Learned estimates of DFT results for materials that may not exist (not simulated directly):

Formula	Symmetry	Method	Second-order elastic constant C13 [GPa]
CuC₄H₄O₄·H₂O	Pmn2₁	ML-r2SCAN+rVV10	18
Ba₃LaZn₂ intermetallic	P4mm	ML-r2SCAN+rVV10	10
CaMg₂Cd₂GaAg₂	Immm	ML-r2SCAN	40
Na3Sc(SeO4)3	P-1	ML-r2SCAN+U	26